Within ML-GW (G₀W₀@r2SCAN), Mg<sub>3</sub>CdS<sub>4</sub> (magnesium cadmium sulfide) [Pmn2<sub>1</sub>] is found to have an estimated bandgap energy of 4.72 eV.
Within ML-r2SCAN, CsGaTeS [C2/c] is found to have an ion-clamped dielectric constant of 4.46.
Within ML-r2SCAN+U+rVV10, molybdenum trichloride oxide (MoOCl<sub>3</sub>) [P2<sub>1</sub>/c] is found to have a hole eff. mass of 15.9 m_0.
amorphous Ag–In–As–S (13 at.% Ag, 12 at.% In, 52 at.% As and 23 at.% S) was studied in ML-r2SCAN+rVV10 (remark: a learned potential made the glass), where its Young's modulus (Y) equals 41.1 GPa.
Within ML-r2SCAN+rVV10 with HSE06 band edges, the Ag(110)–ML PdSe<sub>2</sub> interface (remark: this method failed a lab check) is found to have an n-type Schottky barrier of 0.69 eV.
Within ML-r2SCAN+rVV10, SbO(PO<sub>4</sub>) [C2/c] is found to have an ε<sub>s</sub> of 7.2.
Within ML-r2SCAN with HSE06 band edges, a TaMoN contact to ZnO(10-10) (remark: this method failed a lab check) is found to have an n-type Schottky barrier of -0.15 eV.
amorphous AlMgPO<sub>x</sub> (Al:Mg:P = 83:13:4) was studied in ML-r2SCAN (remark: a learned potential made the glass), where its low-frequency dielectric constant equals 8.3.
ScIn5Te2O13 [P-4m2] was studied in ML-r2SCAN, where its ion-clamped dielectric constant equals 4.72.
Within ML-RPBE, a (001)-oriented surface of Cr<sub>3</sub>SeN<sub>3</sub> [I-4] is found to have a CO adsorption energy using the revised PBE functional of Hammer, Hansen and Nørskov of -0.70 eV.
A (111)-oriented surface of TaNbMo<sub>14</sub> intermetallic [Cmmm] was studied in ML-r2SCAN, where its electron work function equals 4.16 eV.
Within ML-r2SCAN, Cs<sub>3</sub>(O<sub>2</sub>)<sub>2</sub>Bi [Immm] is found to have an effective mass of electrons of 0.71 m_0.
Mg in Al at 550 K was studied in ML-r2SCAN, where its GB segregation free energy equals -0.32 eV.
Cu hopping between interstitial positions in Mg<sub>3</sub>Al<sub>3</sub>Co<sub>3</sub>Cu<sub>4</sub>Pd<sub>4</sub> [Cmmm] (path: the easiest) was studied in ML-r2SCAN on a learned potential's paths, where its E<sub>mig</sub> equals 0.26 eV.
Hf2FeAl4Ge2 [I4/mmm] was studied in ML-r2SCAN, where its E<sub>f</sub> equals -0.43 eV atom⁻¹.
Within ML-r2SCAN+rVV10, amorphous MgBNbO<sub>x</sub> (Mg:B:Nb = 52:43:5) (remark: a learned potential made the glass) is found to have a density of 2.87 g cm⁻³.